Machine-learning estimates, not calculations

ML-estimated r²SCAN+rVV10 predicts that Fm-3m Ba<sub>2</sub>MgWO<sub>6</sub>(100)/Fd-3m CoCr<sub>2</sub>O<sub>4</sub>(100) has a work of separation of 2.09 J/m^2.

ML-estimated r²SCAN+rVV10 gives Pm-3m TiIr<sub>3</sub>(100)/I-42d MgGeAs<sub>2</sub>(001) (remark: this method failed a lab check: work of separation) a work of separation of 3.38 J/m^2.

ML-estimated r²SCAN+rVV10 gives CuAu(101)/W-ended tungsten carbide-type WC(0001) (remark: this method has passed no lab check, and failed one on pairs that react) a work of separation of 3.92 J/m^2.

ML-estimated r²SCAN+rVV10 gives R32 Ni3S2(10-11) on R-3m NiCl2(0001) (remark: this method failed a lab check: work of separation) a work of separation of 0.32 J/m^2.

ML-estimated r²SCAN+rVV10 gives Pnma BaCu<sub>2</sub>S<sub>2</sub>(101)/I4/mmm La<sub>2</sub>O<sub>2</sub>Te(101) a work of separation of 0.88 J/m^2.

ML-estimated r²SCAN+rVV10 predicts that Pnma LaAsTe(001) on P63/m Sr3GaN3(0001) has a work of separation of 1.12 J/m^2.

ML-estimated r²SCAN+rVV10 gives P6<sub>3</sub>/mmc Ta<sub>2</sub>AlC(0001)/P6<sub>3</sub>/m Nb<sub>3</sub>S<sub>4</sub>(10-10) a work of separation of 2.69 J/m^2.

ML-estimated r²SCAN+rVV10 gives K(110)/ruthenium diboride-type OsB<sub>2</sub>(210) (remark: this method has passed no lab check, and failed one on pairs that react) a work of separation of 1.35 J/m^2.

ML-estimated r²SCAN+rVV10 predicts that I-43d Cu<sub>15</sub>Si<sub>4</sub>(110)/Pm-3n Mo<sub>3</sub>Si(110) has a work of separation of 4.72 J/m^2.

ML-estimated r²SCAN+rVV10 predicts that P6<sub>3</sub>/mmc Cd(10-10)/P6<sub>3</sub>mc AlN(11-20) (remark: this method failed a lab check: work of separation) has a work of separation of 0.95 J/m^2.

ML-estimated r²SCAN+rVV10 predicts that R32 Ni<sub>3</sub>Se<sub>2</sub>(10-11)/P6/mmm YSi<sub>2</sub>(10-11) has a work of separation of 1.29 J/m^2.

ML-estimated r²SCAN+rVV10 predicts that P4<sub>2</sub>/mnm IrO<sub>2</sub>(101)/Pm-3m PrHg(111) has a work of separation of 4.08 J/m^2.